Estimates for ideal, clean interfaces

crystal & method & remark & work per unit area to separate the interface into two free surfaces [J/m²] \\
\hline
Pm-3n V3Ge(110) on Fm-3m Ir(111) & surrogate r2SCAN+rVV10 & - & 6.14 \\
TaAs (101) on a BiCuS$_{2}$ (001) substrate & surrogate r2SCAN+rVV10 & this method failed a lab check: work of separation & 1.41 \\
R-3m PtCoO2(01-12) on I-4 Zr3Te(101) & surrogate r2SCAN+rVV10 & - & 3.24 \\
tetragonal YSi$_{2}$ (101) on a CaAg (010) substrate & surrogate r2SCAN+rVV10 & - & 1.46 \\
P63/mmc Re(10-10) on P6422 TaSi2(10-11) & surrogate r2SCAN+rVV10 & - & 5.06 \\
Cu (110) on a Cu$_{6}$Sn$_{5}$ (110) substrate & surrogate r2SCAN+rVV10 & - & 2.6 \\
YGa$_{2}$ (10$\bar{1}$1) on an IrSi (010) substrate & surrogate r2SCAN+rVV10 & - & 2.84 \\
Pbcn Mo2C(101) on Fm-3m SrF2(111) & surrogate r2SCAN+rVV10 & this method failed a lab check: work of separation & 0.92 \\